Estimates for ideal, clean interfaces

At the ML-predicted r²SCAN+rVV10 level, KLaTe2 (0001) with a cubic ZrO2 (111) overlayer shows a work of separation of 0.2 J/m².
At the ML-predicted r²SCAN+rVV10 level, NiGe (101) with a Co2FeGa (111) overlayer shows a work of separation of 3.9 J/m².
According to ML-predicted r²SCAN+rVV10, YMg (100) with a TaAs (001) overlayer has a work of separation of 3.3 J/m².
At the ML-predicted r²SCAN+rVV10 level, Hf3Si2 (111) with a Ca (100) overlayer shows a work of separation of 2 J/m².